Surrogate-model predictions

[estimated r²SCAN+rVV10] nickel(001) in contact with VSi-terminated trivanadium silicide (001) (remark: this method has passed no lab check, and failed one on pairs that react): work of separation = 4.91 J/m²
[estimated r²SCAN+rVV10] P2_1/c molybdenum dioxide (10-1)/Fm-3m gold(110) stack: work of separation = 0.75 J/m²
[estimated r²SCAN+rVV10] P-31m ditantalum nitride (11-2-1)/P4/mbm Nb3B2(111) stack: work of separation = 5.07 J/m²
[estimated r²SCAN+rVV10] Fm-3m PaAs(100) on P-3m1 CaMg2Bi2(0001) (remark: this method failed a lab check: work of separation): work of separation = 1.08 J/m²
[estimated r²SCAN+rVV10] P6_3/mmc Ta2AlC(0001)/P6_3/mmc Ti2InN(0001) stack: work of separation = 5.96 J/m²
[estimated r²SCAN+rVV10] Pm-3m TiRe(111)/R-3m KNdTe2(0001) stack (remark: this method failed a lab check: work of separation): work of separation = 0.79 J/m²
[estimated r²SCAN+rVV10] P6_3/mmc ruthenium(0001)/P6_3/mmc vanadium aluminum carbide (0001) stack: work of separation = 6.09 J/m²
[estimated r²SCAN+rVV10] Pm-3m Ba3SnO(100)/I4/mcm dimolybdenum boride (101) stack: work of separation = 1.96 J/m²
[estimated r²SCAN+rVV10] Pm-3m ScPt3(100)/C2/m titanium monoxide (20-1) stack: work of separation = 3.69 J/m²
[estimated r²SCAN+rVV10] Imm2 Cu2GeTe3(010) on Pnnm InS(010) (remark: this method failed a lab check: work of separation): work of separation = 0.56 J/m²
[estimated r²SCAN+rVV10] I4/mcm Nb5Ge3(101) on I-4 Ti3Ge(101): work of separation = 4.17 J/m²
[estimated r²SCAN+rVV10] Cmcm nickel monoboride (110)/P6_3/mmc BaAgP(10-12) stack (remark: this method failed a lab check: work of separation): work of separation = 1.88 J/m²
[estimated r²SCAN+rVV10] P-3m1 titanium ditelluride (0001)/P6_222 niobium digermanide (10-10) stack: work of separation = 1.17 J/m²
[estimated r²SCAN+rVV10] Cmcm zirconium digermanide (021)/Pnma SrNbO3(100) stack: work of separation = 1.97 J/m²
[estimated r²SCAN+rVV10] P-3m1 Ho2O2Se(01-11) on P63/mmc LaSeF(10-10): work of separation = 0.62 J/m²
[estimated r²SCAN+rVV10] P4/mbm Mo3B2(100)/P4/mmm PdHg(101) stack: work of separation = 3.03 J/m²
[estimated r²SCAN+rVV10] Pm-3m HoMg(110)/P4/mmm iron platinum (100) stack: work of separation = 4.08 J/m²
[estimated r²SCAN+rVV10] P-6m2 niobium nitride (10-10)/R32 nickel subsulfide (01-12) stack: work of separation = 2.39 J/m²
[estimated r²SCAN+rVV10] Fm-3m potassium chloride (100)/R-3m Ca2PI(10-14) stack: work of separation = 0.57 J/m²
[estimated r²SCAN+rVV10] Pnma strontium zirconate (101)/P4mm barium titanate (100) stack: work of separation = 3.1 J/m²
[estimated r²SCAN+rVV10] Pm-3m SrMg(111)/Pca2_1 hafnium oxide (210) stack (remark: this method failed a lab check: work of separation): work of separation = 1.71 J/m²
[estimated r²SCAN+rVV10] I4/mmm Gd2BiO2(103)/Pm-3m TiRe(110) stack: work of separation = 2.77 J/m²
[estimated r²SCAN+rVV10] P4/nmm zirconium silicon sulfide (001)/I-4 CZTS(100) stack (remark: this method failed a lab check: work of separation): work of separation = 0.32 J/m²
[estimated r²SCAN+rVV10] Pnma dicobalt silicide (101)/P-6m2 tungsten carbide (10-10) stack: work of separation = 4.74 J/m²